Within ML-r2SCAN+rVV10, the (01-14) surface of Li2BaSrSb2 [P-3m1] is found to have a surface energy of 0.67 J/m2.
Within ML-r2SCAN+rVV10 with HSE06 band edges, single-layer phosphorene contacted by ruthenium(10-10) (remark: this method failed a lab check) is found to have an electron barrier of 0.58 eV.
Within ML-r²SCAN, RbKGeSe3 [P-1] is found to have an electronic permittivity by r2SCAN of 4.09.
Within ML-r2SCAN+rVV10, hexagonal Ta2GaC(0001)/fluorite calcium fluoride (110), coincidence cell 2 (remark: this method failed a lab check) is found to have a work of separation of 0.78 J/m².
A barium-on-germanium antisite in Ba2Hf2Ge3O12 [I41/acd] (in the growth limit that most favours this defect) was studied in ML-r2SCAN with HSE06 band edges (remark: further charges may be stable), where its formation energy with Fermi level in mid gap equals 4.67 eV.
Within ML-HSE06+SOC, the In0.375Al0.25Ga0.375As/GaAs1−xPx (x = 0.5) heterojunction on GaAs(001) (remark: this method failed a lab check) is found to have a hole barrier from the first layer into the second of 0.15 eV.
Within ML-r2SCAN+rVV10, CdF2·2H2O [I-4m2] is found to have a bulk modulus of 64 GPa.
Within ML-r2SCAN with HSE06 band edges, zirconium substituting for yttrium in LaYMgO4 [Pnma] (remark: further charges may be stable) is found to have a transition level above valence band (0/-1) of 5.04 eV.
Within ML-r2SCAN+rVV10, K3Y3TeS8 [R-3m] (at 300 kelvin) is found to have an isotopically pure lattice thermal conductivity of 2.30 W/(m K).
Within ML-r²SCAN, CoFe5Al7 [Imm2] is found to have a bulk modulus of 137 GPa.
amorphous SiN:H (34 at.% Si, 6 at.% N and 60 at.% H, mass density 2.091 g cm⁻³) was studied in ML-r²SCAN (remark: a learned potential made the glass), where its static dielectric constant equals 8.6.
The (211) surface of WRu2Be [Fm-3m] was studied in ML-r²SCAN, where its work function equals 4.34 eV.
amorphous hafnium silicate with a crystalline Ta3NbC4 metal gate was studied in ML-r²SCAN (remark: a learned potential made the glass; this method failed a lab check), where its effective work function equals 4.32 eV.
Within ML-r²SCAN, NiMoO4Cl [Cc] is found to have a static dielectric constant of 9.5.
Within ML-r2SCAN+rVV10, amorphous La24Hf17.4O34N24.6 (remark: a learned potential made the glass) is found to have a Young's modulus of 94 GPa.
Within ML-PBE0, Cs2RbVO4 [R-3] is found to have an estimated band gap of 6.07 eV.